Crystal; Symmetry; Case; Functional; Remark; Result
amorphous Al2O3 covered by crystalline Hf3VN4, interfacial oxygen 4.5 nm⁻²; -; -; ML-DFT (r2SCAN); a learned potential made the glass; unrelaxed W_sep 4.5 J/m²
BiOI monolayer contacted by Fe (100); -; -; ML-r²SCAN+rVV10 with HSE06 band edges; this method failed a lab check; E_c − E_F at the interface -0.7 eV
WSSe monolayer (Se side down) contacted by Ni (111); -; -; ML-r²SCAN+rVV10 with HSE06 band edges; this method failed a lab check; E_c − E_F at the interface 1.0 eV
Ag2Al2In2Pt9; P3m1; (01-12) surface; ML-DFT (r2SCAN); -; work function 4.9 eV
hafnium; P63/mmc; Ru at infinite dilution; ML-DFT (r2SCAN); -; heat of solution ΔH_sol from the pure element 0.5 eV
C16H18O2; Fdd2; Ta on H's site; ML-hybrid DFT (HSE06); further charges may be stable; transition level ε(1+/0) measured from the VBM 2.0 eV
In7Pd21Ru31Ta; Pmmm; -; ML-DFT (r2SCAN); -; Drude plasma energy ħΩ_p 3.5 eV
a-Si–Ge–O–N (23.6 at.% Si, 14.4 at.% Ge, 34.1 at.% O and 27.9 at.% N); -; -; ML-DFT (r2SCAN); a learned potential made the glass; ε_s 7.0
AgP5H6C7O12; C2/m; -; ML-r²SCAN+rVV10; -; predicted energy gap 3.3 eV
AlBrSe; Pbca; -; an ML model of a calculation of effective masses (r²SCAN on HSE06+D3's structure, without spin-orbit coupling); -; average effective mass of holes 3.1 m_e
R3m InSe(0001) on Fm-3m TiN(100); -; -; ML-r²SCAN+rVV10; this method failed a lab check; work of separation per unit area 0.6 J/m²
Ta2Si (101) with a Pd (001) overlayer; -; -; ML-r²SCAN+rVV10; this method failed a lab check; interface separation energy 5.0 J/m²